Values estimated by a neural network (not simulated directly):

ML-r2SCAN+rVV10 gives Cs3Y2I9 in R-3c a Debye temperature from the mean phonon frequency of 142 K.

ML-DFT (r2SCAN) gives Ca3Ge2B6O16 in P-1 a Debye temperature from the mean phonon frequency of 1086 K.

ML-DFT (r2SCAN) predicts that Fe2P-type dinickel phosphide has a Debye temperature from the mean phonon frequency of 419 K.

ML-DFT (r2SCAN) predicts that LaAc2O4Cl in P4/nbm has a Debye temperature from the mean phonon frequency of 442 K.

ML-DFT (r2SCAN) gives LaScSb2O8 in P2_12_12 a Debye temperature from the mean phonon frequency of 700 K.

ML-DFT (r2SCAN) predicts that calcium fluorobromide in P4/nmm has a Debye temperature from the mean phonon frequency of 363 K.

ML-DFT (r2SCAN) gives Ba3NiF8 in I4/mmm a Debye temperature from the mean phonon frequency of 393 K.

ML-DFT (r2SCAN) gives SrGeTeO6 in P312 a Debye temperature from the mean phonon frequency of 761 K.

ML-DFT (r2SCAN) gives FeCo3Ga4 in P4/mmm a Debye temperature from the mean phonon frequency of 370 K.

ML-r2SCAN+rVV10 predicts that Cs6Rb2Hf3MoS16 in Cc has a Debye temperature from the mean phonon frequency of 318 K.

ML-DFT (r2SCAN) gives Li2Ba2NpS5 in C2/m a Debye temperature from the mean phonon frequency of 379 K.

ML-r2SCAN+rVV10 gives C16H10RhSe6S2 in P-1 a Debye temperature from the mean phonon frequency of 1684 K.